Rough figures, taken from calculations and perturbed at random.

With the approximate dielectric-dependent hybrid + spin-orbit coupling functional, the conduction-band edge of Ba0.5Sr0.5ZrO3 above that of Sr0.5Pb0.5SnO3 for the SrxPb1−xSnO3 (x = 0.5)/BaxSr1−xZrO3 (x = 0.5) interface on Ba0.5Sr0.5ZrO3(001) (remark: this method failed a lab check: barrier for electrons) works out to about 1.77 eV.
Next is N substituting for Ge or Si at the Si0.5Ge0.5/Si(110) heterointerface (1.19 x 10^14 cm^-2) (remark: another sort of site lies lower; the alloy is an ordered stand-in), where approximate HSE06 puts the energy to move the dopant from the silicon interior to the Si0.5Ge0.5 interior at about -0.1 eV.
The binding energy (positive means attraction) for (La_Zr–Sc_Hf)^× from La_Zr^× + Sc_Hf^× that approximate r²SCAN assigns to La substituting for Zr adjacent to Sc substituting for Hf (LaZr–ScHf) in HfZrO4 (HZO) (#7, ordered arrangement of the alloy atoms) is about 0.3 eV.
For diffusion of the Co_Ta-V_Ta complex in bcc tantalum, the vacancy formation energy E_f at the approximate r²SCAN level of theory is about 2.8 eV.
In the approximate r²SCAN description of Au_i diffusion in 4H-silicon carbide (+1 charge state), the 2D migration barrier in the (0 0 1) plane is 1.17 eV.
Within the approximate HSE06 + spin-orbit coupling approximation, the conduction-band edge of Al0.625Ga0.375As above that of In0.1875Al0.625Ga0.1875As for In0.1875Al0.625Ga0.1875As/Al0.625Ga0.375As on AlP0.625Sb0.375(001) takes the value about 0.01 eV.
What does approximate r²SCAN give for the substitutional impurity energy in the bulk of the silicon, referenced to the principal interfacial site of Pb incorporated on Ge or Si sites at the boundary between the Ge layer and the underlying Si(111) (1.95 x 10^14 cm^-2)? 0.1 eV.
Approximate HSE06 puts the binding energy (positive means attraction) for neutral defects for Al substituting for Si adjacent to F at an interstitial site (Al_Si–F_i) in alpha-quartz silica (#154) (remark: Al_Si–F_i(0) can rearrange into a lower defect; Al_Si–F_i can rearrange into a lower defect; F_i can rearrange into a lower defect) at about 1.42 eV.
With the approximate HSE06 (VASP, unrelaxed) functional, the change in electron barrier height (ΔΦ_B,n) for In for Si in the film (site 1, with 3 Ti and 3 Si as neighbours) at a contact of amorphous Ti0.50Si0.50 on Si, wide sample 5 works out to about 0.15 eV.
Property: change in electron barrier height (ΔΦ_B,n); system: Sn for Si in plane 5 (site 4, with 4 Si as neighbours) at a contact of amorphous Ti0.33Si0.67 on Si, sample 4; approximate r2SCAN (VASP, relaxed, force limit: 0.01, spin orbit: False) value: about 0.02 eV.
The approximate r²SCAN value of the binding energy (positive means attraction) for (As_Ge–V_O)^• from As_Ge^• + V_O^× for As on Ge's site next to a vacancy of O in rutile GeO2 (P42/mnm) is about 1.27 eV.
In the approximate HSE06 description of an oxygen divacancy (VO–VO) in HfSiO4 (hafnium silicate) (#141), the (2-/3-) thermodynamic transition level above the valence band edge is about 6.66 eV.
Approximate r²SCAN predicts the segregation energy from bulk Si for Pb substituting for Ge or Si at the Si0.5Ge0.5/Si(001) heterointerface (1.69 x 10^14 cm^-2) (remark: the alloy is an ordered stand-in) to be -0.03 eV.
The approximate r2SCAN+rVV10 with HSE06 band edges value of the conduction-band edge of GaSe above that of PbBi2Te4 for a vertical GaSe/PbBi2Te4 heterostructure of monolayers is about 1.7 eV.
In the case of Al in Ir at 550 K, the GB segregation free energy from approximate r²SCAN is -0.2 eV.
For the valence-band edge of In0.1875Ga0.8125P above that of GaAs0.5625P0.4375 for the InxGa1−xP (x = 0.1875)/GaAs1−xPx (x = 0.4375) interface on GaAs(001), the approximate HSE06 + spin-orbit coupling value is about -0.07 eV.
Within the approximate r²SCAN approximation, the migration barrier E_m in the [0 0 1] direction for diffusion of the Sn_Hf-V_Hf complex in polar orthorhombic hafnium oxide (-4 charge state) (remark: The r2SCAN search in the smaller supercell gave a path whose top lies 0.5 eV above this path's highest saddle in that same cell; The r2SCAN search in 96 sites also met a path whose top is at only about 2.2 eV) takes the value 2.68 eV.
